Surrogate-model predictions

Within surrogate r²SCAN+rVV10, an α-Th(100)/tetragonal AlGaAs2(100) [zincblende (110)] stack (remark: this method failed a lab check: work of separation) is found to have a work of separation of 2 J/m².
a cubic TaIr3(100)/orthorhombic PdSi(011) stack was studied in surrogate r²SCAN+rVV10, where its work of separation equals 4.14 J/m².
Rh(001) on Ta2O5(110) (B-type pentoxide structure) was studied in surrogate r²SCAN+rVV10 (remark: this method failed a lab check: a work of adhesion's change between two substrates), where its work of separation equals 1.52 J/m².
Within surrogate r²SCAN+rVV10, a cubic MgAu(100)/cubic V3Si(100) stack is found to have a work of separation of 3.34 J/m².
Within surrogate r²SCAN+rVV10, a bcc Na(110)/monoclinic Ni3Sn4(20-1) stack is found to have a work of separation of 1.28 J/m².
Within surrogate r²SCAN+rVV10, Pm-3m LaZn(110) on Pnma GdAlO3(100) (remark: this method failed a lab check: work of separation) is found to have a work of separation of 1.7 J/m².
a tetragonal Ba2ZnN2(101)/orthorhombic Cs2Se3(110) stack was studied in surrogate r²SCAN+rVV10, where its work of separation equals 0.54 J/m².
R-3m Ba3As2O8(0001) on P63/mmc MoSe2(0001) was studied in surrogate r²SCAN+rVV10, where its work of separation equals 0.3 J/m².
a cubic GaN(110)/orthorhombic Si2N2O(010) stack was studied in surrogate r²SCAN+rVV10, where its work of separation equals 1.74 J/m².
Within surrogate r²SCAN+rVV10, Cmcm YSi(111) on P63/mmc Ti3Al(10-10) is found to have a work of separation of 2.96 J/m².
Within surrogate r²SCAN+rVV10, a Rh(111) coating on tungsten carbide-type TaN(10−10) (remark: this method has passed no lab check, and failed one on pairs that react) is found to have a work of separation of 2.84 J/m².
Within surrogate r²SCAN+rVV10, a tetragonal W5Si3(101)/tetragonal Mo5Si3(101) stack is found to have a work of separation of 5.68 J/m².
a cubic Sc3InN(110)/tetragonal FePt(101) stack was studied in surrogate r²SCAN+rVV10, where its work of separation equals 2.61 J/m².
a NaCl-type LaBi(100)/hexagonal Nb3Se4(10-10) stack was studied in surrogate r²SCAN+rVV10, where its work of separation equals 1.12 J/m².
Within surrogate r²SCAN+rVV10, a cubic Fe4N(100)/rock-salt PaN(100) stack is found to have a work of separation of 3.41 J/m².
Within surrogate r²SCAN+rVV10, an orthorhombic Ru2Si(010)/tetragonal FeNi(001) stack is found to have a work of separation of 4.65 J/m².
a tetragonal CuAlSe2(110)/tetragonal AlGaAs2(100) [zincblende (110)] stack was studied in surrogate r²SCAN+rVV10, where its work of separation equals 1.54 J/m².
Within surrogate r²SCAN+rVV10, a trigonal La2O3(0001)/orthorhombic YF3(101) stack is found to have a work of separation of 1.22 J/m².
a fcc Pd(110)/trigonal Er2O2Se(0001) stack was studied in surrogate r²SCAN+rVV10 (remark: this method failed a lab check: work of separation), where its work of separation equals 1.45 J/m².
Pm-3m AuZn(110) on Cmcm ZrSi(001) was studied in surrogate r²SCAN+rVV10, where its work of separation equals 2.64 J/m².
an orthorhombic Pd3S(110)/MAX-phase Ti2GaN(10-10) stack was studied in surrogate r²SCAN+rVV10, where its work of separation equals 2.39 J/m².
a cubic Cu3Au(110)/cubic BN(100) stack was studied in surrogate r²SCAN+rVV10 (remark: this method failed a lab check: work of separation), where its work of separation equals 2.73 J/m².
a C15 LuIr2(111)/rhombohedral Ti5Al2C3(0001) stack was studied in surrogate r²SCAN+rVV10, where its work of separation equals 5.64 J/m².
Within surrogate r²SCAN+rVV10, P63/mmc Zr2InN(0001) on P63/mmc Zn(0001) is found to have a work of separation of 3.14 J/m².
Within surrogate r²SCAN+rVV10, an Ir(001) coating on B-terminated W2B(001) (remark: this method has passed no lab check, and failed one on pairs that react) is found to have a work of separation of 5.27 J/m².
Within surrogate r²SCAN+rVV10, a monoclinic Pd5B2(201)/orthorhombic V2C(010) stack is found to have a work of separation of 3.9 J/m².
Within surrogate r²SCAN+rVV10, an oP10-CrB4(001)/orthorhombic InGaN2(110) [wurtzite (10-10)] stack (remark: this method failed a lab check: work of separation) is found to have a work of separation of 2.78 J/m².
Within surrogate r²SCAN+rVV10, a tetragonal Nb5Te4(100)/Chevrel-phase Mo3Te4(10-11) stack is found to have a work of separation of 0.34 J/m².
an orthorhombic Sr3Sn2O7(100)/spinel ZnCr2O4(100) stack was studied in surrogate r²SCAN+rVV10, where its work of separation equals 1.65 J/m².
a CrB-type NiB(110)/tetragonal PbClF(001) stack was studied in surrogate r²SCAN+rVV10 (remark: this method failed a lab check: work of separation), where its work of separation equals 0.73 J/m².
a L12 NbRh3(100)/delafossite PtCoO2(0001) stack was studied in surrogate r²SCAN+rVV10, where its work of separation equals 6.68 J/m².
a trigonal Ta2C(0001)/cubic AlP(110) stack was studied in surrogate r²SCAN+rVV10 (remark: this method failed a lab check: work of separation), where its work of separation equals 3.11 J/m².